Predictions of a model fitted to DFT for real and hypothetical materials (not first-principles results):

When Zr₃Ti (P6₃/mmc) is calculated with ML-r2SCAN, the RMS Fermi velocity is 3.7 ×10⁵ m/s.

When Na6CdS4 (P63mc) is calculated with ML-r2SCAN, the Poisson's coefficient ν is 0.31.

When PdBeSi (Imma) is calculated with ML-r2SCAN, the interband contribution to ε2 at 0.75 eV is 24.

We ran ML-r2SCAN on SrGa₂Si₂PtS₂O₁₂ (P-1) and found that its vibrational Helmholtz free energy at 298 K is 61 meV/atom.